These calculated values have been blurred a little, so none is exact

formula & symmetry & system & method & remark & result \\
\hline
monoclinic hafnium dioxide & P2$_{1}$/c & interstitial hydrogen neighboring hafnium-site indium (H$_{i}$–In$_{Hf}$) & approximate HSE06 hybrid DFT & - & complex binding energy for In$_{Hf}$ (q = 0) + H$_{i}$ (q = +1) → (In$_{Hf}$–H$_{i}$) (q = +1) (> 0 is attractive) 0.17 eV \\
monoclinic ZrO2 & P21/c & Ga on Zr's site next to Sr on Zr's site & approximate HSE06 hybrid DFT & the host may rearrange around Ga_Zr–Sr_Zr(0); the host may rearrange around Ga_Zr(+2); the host may rearrange around Sr_Zr(+2) & complex binding energy for Fermi level at the host's own trapped hole's level (> 0 is attractive) 0.7 eV \\
4H-carborundum & - & silicon-site vanadium neighboring carbon-site boron & approximate HSE06 hybrid DFT & - & complex binding energy for B$_{C}$ (q = -1) + vanadium$_{Si}$ (q = 0) → (B$_{C}$–vanadium$_{Si}$) (q = -1) (> 0 is attractive) 0.76 eV \\
elemental silicon (Si) & - & platinum substitutional neighboring a nitrogen substitutional (Pt$_{Si}$–N$_{Si}$) & approximate HSE06 hybrid DFT & N_Si–Pt_Si(-1) has rearranged away from the named sites & complex binding energy for n-type limit, E$_{F}$ = E$_{c}$ (> 0 is attractive) 1.44 eV \\
gallium(III) nitride (GaN) & - & missing gallium atom neighboring gallium-site manganese (V$_{Ga}$–Mn$_{Ga}$) & approximate HSE06 hybrid DFT & - & complex binding energy for Mn$_{Ga}$ (q = -1) + V$_{Ga}$ (q = -1) → (Mn$_{Ga}$–V$_{Ga}$) (q = -2) (> 0 is attractive) 0.69 eV \\
hafnium zirconate (HfZrO$_{4}$) & Pc & oxygen-site carbon neighboring hafnium-site aluminum (C$_{O}$–Al$_{Hf}$), an ordered alloy & approximate HSE06 hybrid DFT & the host may rearrange around C_O(+4) & complex binding energy for Al$_{Hf}$ (q = -1) + C$_{O}$ (q = +4) → (Al$_{Hf}$–C$_{O}$) (q = +3) (> 0 is attractive) 2.82 eV \\